Estimates from a network trained on simulations for real and hypothetical materials.

We ran ML-r2SCAN on amorphous Y51S44La5 oxynitride with 37% N (remark: a learned potential made the glass) and found that its estimated band gap (tail states included) is 3.04 eV.